However they are worded, all statements below give machine-learned estimates of the named method's results, not calculations or measurements. Some random noise has been added.

In this work, the relaxed work of adhesion for the Bi(0001)/polar orthorhombic hafnia-type HfO2(110) stack with C at 9.6 atoms per nm² between the layers (remark: this method failed a lab check: a work of adhesion's change between two substrates) at the surrogate r2SCAN+rVV10 level is 0.33 J/m2.
When one Cr atom in an interstitial position at the interface of Zr on Si(111) (remark: an idealized interface) is treated with surrogate r2SCAN, the segregation energy (dopant energy at the best interface site minus that inside the semiconductor) is about -2.4 eV.
Surrogate HSE06 predicts the pair binding strength (energy by which the neutral pair lies below its separate neutral constituents) for the first-neighbour pair formed by substitutional F on the Se site and a vacancy left by a missing W atom in monolayer WSe2 to be about 2.12 eV.
As for CoAl(110) on FeB-type ZrSi(111) with 6.0 atoms/nm² of H between them (remark: not checked against measurements), the relaxed work of separation (impurity left on the energetically preferred surface) with surrogate r2SCAN comes out at 2.39 J/m².
If you need the dopant segregation energy for interstitial Ag at the boundary between SiGe(110) and a film of Pt2Si (ThH2 type) (remark: an idealized interface), surrogate r2SCAN gives -2.1 eV.
For the interstitial trapping energy of a vacancy with two Si on neighbouring lattice sites in germanium after capturing an extra Cr atom between lattice sites (remark: all defects neutral), surrogate HSE06 yields 4.02 eV.
If you need the neutral-state binding energy for the 1NN complex of one P atom in place of a host As atom with Cl substituting for As in zinc-blende AlAs, surrogate HSE06 gives 0.31 eV.
Surrogate HSE06 puts the neutral-state binding energy for Al at an interstitial site and In on the Ga sublattice side by side in zinc-blende GaP at about 0.3 eV.
The surrogate r2SCAN data give the segregation energy per atom (most stable interface position minus a position inside the semiconductor) for interstitial C where Pd2Si (Fe2P type) meets SiGe(110) (remark: an idealized interface) as -2.8 eV.
With the surrogate r2SCAN functional, the minimum segregation energy (interface minus semiconductor interior, at the most favourable site) for one Li atom in an interstitial position where W meets Ge(111) (remark: an idealized interface) works out to about -0.84 eV.
